Approximate values: calculated results with some random noise added.

The value we adopt for the approximate HSE06 binding energy Eb (positive if bound) for (Y_Hf–Y_Hf) (q = 0) from Y_Hf (q = 0) + Y_Hf (q = 0) of an Y dopant on a Hf site next to an Y dopant on a Hf site in HfZrO4 (HZO) (Pc, monoclinic, ordered alloy) is about -0.1 eV.
The approximate r²SCAN data give the binding energy Eb (positive if bound) for (N_O–V_Al) (q = 0) from N_O (q = +1) + V_Al (q = -1) for a N dopant on an O site next to an Al vacancy in θ-aluminium oxide (C2/m, monoclinic) (remark: N_O–v_Al can rearrange into a lower defect) as 2.99 eV.
With exchange and correlation described by approximate HSE06, the binding energy Eb (positive if bound) for n-type limit, EF = Ec for a Ca dopant on a Ga site next to a N dopant on an O site in beta-gallia (C2/m, monoclinic) is -1.11 eV.
For Y on Zr's site next to Y on Zr's site in HfZrO4 (Pc, an ordered alloy) (remark: the host may rearrange around Y_Zr–Y_Zr(+1); the host may rearrange around Y_Zr(+1)), approximate HSE06 gives the binding energy Eb (positive if bound) for Fermi level at the host's own trapped hole's level as 0.73 eV.
What does approximate r²SCAN give for the binding energy Eb (positive if bound) for (Ta_Zr–V_O) (q = +3) from Ta_Zr (q = +1) + V_O (q = +2) of a Ta dopant on a Zr site next to an O vacancy in baddeleyite (zirconium oxide)? about -0.3 eV.
Note that the approximate HSE06 binding energy Eb (positive if bound) for p-type limit, EF = Ev for Ga on As's site next to Ga on As's site in zinc-blende GaAs (F-43m) is 0.3 eV.
The approximate PBE0 value of the binding energy Eb (positive if bound) for (V_Ca–V_F) (q = +1) from V_Ca (q = 0) + V_F (q = +1) for a calcium–fluorine divacancy in fluorite calcium fluoride (remark: the host may rearrange around v_Ca–v_F(+1); the host may rearrange around v_Ca(0)) is 1.2 eV.
In approximate HSE06, the binding energy Eb (positive if bound) for (Sc_Ga–Ga_i) (q = +1) from Sc_Ga (q = 0) + Ga_i (q = +1) associated with a Sc dopant on a Ga site next to interstitial Ga in GaN (gallium(III) nitride) (remark: Sc_Ga–Ga_i(+1) has rearranged away from the named sites) is 0.3 eV.
We report the approximate PBE0 binding energy Eb (positive if bound) for (Ca_La–Ca_La) (q = -1) from Ca_La (q = -1) + Ca_La (q = 0) for a Ca dopant on a La site next to a Ca dopant on a La site in rhombohedral lanthanum aluminum oxide (R-3c, rhombohedral) as -0.1 eV.
For the binding energy Eb (positive if bound) for n-type limit, EF = Ec of Al on Sn's site next to Sb on Sn's site in rutile SnO2 (P42/mnm), approximate HSE06 yields about 0.7 eV.
The approximate r²SCAN data give the binding energy Eb (positive if bound) for (Si_Y–V_O) (q = -3) from Si_Y (q = -2) + V_O (q = -1) for Si on Y's site next to a vacancy of O in cubic Y2O3 (Ia-3) (remark: some electrons of Si_Y(-2) may be the host's own) as about 1.8 eV.
For reference, the approximate r²SCAN binding energy Eb (positive if bound) for (Ca_Hf–Mg_Hf) (q = -2) from Ca_Hf (q = -2) + Mg_Hf (q = 0) for a Ca dopant on a Hf site next to a Mg dopant on a Hf site in monoclinic hafnium dioxide (P2_1/c, monoclinic) (remark: the host may rearrange around Ca_Hf–Mg_Hf(-2)) is about 0.8 eV.
